These calculated values have been blurred a little, so none is exact

Formula, Space group, Case, Theory, Remark, Result
c-boron nitride, -, defect pair of hydrogen in an interstitial position and hydrogen in an interstitial position (H_i–H_i), approximate hybrid DFT (HSE06), -, E_b (positive means attraction) for Fermi level at the valence band maximum -0.2 eV
α-aluminium oxide, R-3c, defect pair of copper in an interstitial position and a calcium dopant on an aluminum site (Cu_i–Ca_Al), approximate hybrid DFT (HSE06), -, E_b (positive means attraction) for (Ca_Al–Cu_i)^2+ from Ca_Al^0 + Cu_i^2+ 1.25 eV
2H-tungsten(IV) selenide, -, defect pair of a tungsten vacancy and a niobium dopant on a tungsten site (V_W–Nb_W), approximate hybrid DFT (HSE06), -, E_b (positive means attraction) for Fermi level in the middle of the gap -0.06 eV
monoclinic HfO2, P21/c, Si on Hf's site next to a vacancy of O, approximate hybrid DFT (HSE06), some electrons of Si_Hf(-2) may be the host's own, E_b (positive means attraction) for (Si_Hf–V_O)^2- from Si_Hf^2- + V_O^0 0.52 eV
molybdenite (molybdenum(IV) sulfide), P63/mmc, defect pair of a molybdenum vacancy and a selenium dopant on a sulfur site (V_Mo–Se_S), approximate hybrid DFT (HSE06), Se_S–v_Mo(-3) may not be converged; v_Mo(-3) may not be converged, E_b (positive means attraction) for Fermi level at the conduction band minimum 0.02 eV
HfSiO4, I41/amd, B on Si's site next to P on Si's site, approximate hybrid DFT (HSE06), -, E_b (positive means attraction) for (B_Si–P_Si)^0 from B_Si^1- + P_Si^1+ 0.64 eV
C, Fd-3m, Be on C's site next to P on C's site, approximate hybrid DFT (HSE06), -, E_b (positive means attraction) for (Be_C–P_C)^1+ from Be_C^0 + P_C^1+ 1.35 eV
wurtzite GaN, P63mc, P on N's site next to interstitial H, approximate hybrid DFT (HSE06), -, E_b (positive means attraction) for Fermi level in the middle of the gap 0.36 eV
sphalerite zinc(II) selenide, -, defect pair of a nitrogen dopant on a selenium site and a chlorine dopant on a selenium site (N_Se–Cl_Se), approximate hybrid DFT (HSE06), -, E_b (positive means attraction) for (Cl_Se–N_Se)^0 from Cl_Se^1+ + N_Se^1- 0.49 eV
α-quartz silicon dioxide, -, defect pair of sodium in an interstitial position and a carbon dopant on an oxygen site (Na_i–C_O), approximate hybrid DFT (HSE06), C_O–Na_i(+3) may not be converged; the host may rearrange around C_O–Na_i(+3), E_b (positive means attraction) for (C_O–Na_i)^3+ from C_O^2+ + Na_i^1+ -0.98 eV
4H-carborundum, -, defect pair of nitrogen in an interstitial position and a chlorine dopant on a carbon site (N_i–Cl_C), approximate hybrid DFT (HSE06), N_i can rearrange into a lower defect, E_b (positive means attraction) for (Cl_C–N_i)^1- from Cl_C^0 + N_i^1- 2.71 eV
hafnium zirconate, Pc, "defect pair of an yttrium dopant on a hafnium site and a gallium dopant on a hafnium site (Y_Hf–Ga_Hf), an ordered alloy", approximate hybrid DFT (HSE06), -, E_b (positive means attraction) for Fermi level in the middle of the gap 0.29 eV
diamond cubic elemental silicon, Fd-3m, defect pair of manganese in an interstitial position and a substitutional gold impurity (Mn_i–Au_Si), approximate hybrid DFT (HSE06), -, E_b (positive means attraction) for neutral pair from neutral constituents 1.65 eV
indium gallium zinc oxide, P2/m, "defect pair of a zinc vacancy and a silicon dopant on a gallium site (V_Zn–Si_Ga), an ordered alloy", approximate hybrid DFT (HSE06), -, E_b (positive means attraction) for (Si_Ga–V_Zn)^1- from Si_Ga^1+ + V_Zn^2- 0.72 eV
cubic scandium(III) oxide, Ia-3, defect pair of a nitrogen dopant on an oxygen site and an aluminum dopant on a scandium site (N_O–Al_Sc), approximate hybrid DFT (HSE06), -, E_b (positive means attraction) for (Al_Sc–N_O)^2+ from Al_Sc^0 + N_O^2+ 0.97 eV
zirconium orthosilicate, I41/amd, defect pair of a nitrogen dopant on an oxygen site and a lanthanum dopant on a zirconium site (N_O–La_Zr), approximate hybrid DFT (HSE06), -, E_b (positive means attraction) for (La_Zr–N_O)^1+ from La_Zr^1- + N_O^2+ 0.9 eV
ZB gallium(III) arsenide, -, defect pair of a gallium vacancy and a magnesium dopant on a gallium site (V_Ga–Mg_Ga), approximate hybrid DFT (HSE06), Mg_Ga–v_Ga can rearrange into a lower defect; v_Ga can rearrange into a lower defect, E_b (positive means attraction) for Fermi level in the middle of the gap -0.1 eV
w-aluminium nitride, -, defect pair of a hafnium dopant on an aluminum site and a calcium dopant on an aluminum site (Hf_Al–Ca_Al), approximate hybrid DFT (HSE06), -, E_b (positive means attraction) for (Ca_Al–Hf_Al)^1+ from Ca_Al^0 + Hf_Al^1+ 0.46 eV
MgO, Fm-3m, N on O's site next to Na on Mg's site, approximate hybrid DFT (HSE06), -, E_b (positive means attraction) for (N_O–Na_Mg)^1- from N_O^0 + Na_Mg^1- -0.02 eV
monoclinic zirconium oxide, P21/c, defect pair of a nitrogen dopant on an oxygen site and a calcium dopant on a zirconium site (N_O–Ca_Zr), approximate hybrid DFT (HSE06), the host may rearrange around N_O(+3), E_b (positive means attraction) for (Ca_Zr–N_O)^1+ from Ca_Zr^2- + N_O^3+ 1.94 eV
zinc blende ZnTe, -, defect pair of a nitrogen dopant on a tellurium site and a chlorine dopant on a tellurium site (N_Te–Cl_Te), approximate hybrid DFT (HSE06), -, E_b (positive means attraction) for (Cl_Te–N_Te)^0 from Cl_Te^1+ + N_Te^1- 0.42 eV
zinc blende indium(III) phosphide, -, defect pair of a phosphorus vacancy and a sulfur dopant on a phosphorus site (V_P–S_P), approximate hybrid DFT (HSE06), -, E_b (positive means attraction) for Fermi level at the valence band maximum -0.66 eV
diamond-cubic germanium, Fd-3m, defect pair of fluorine in an interstitial position and a substitutional nitrogen impurity (F_i–N_Ge), approximate hybrid DFT (HSE06), -, E_b (positive means attraction) for (N_Ge–F_i)^0 from N_Ge^1+ + F_i^1- 1.69 eV
beta-gallia, -, defect pair of a zirconium dopant on a gallium site and a zinc dopant on a gallium site (Zr_Ga–Zn_Ga), approximate hybrid DFT (HSE06), -, E_b (positive means attraction) for (Zn_Ga–Zr_Ga)^1+ from Zn_Ga^0 + Zr_Ga^1+ 0.15 eV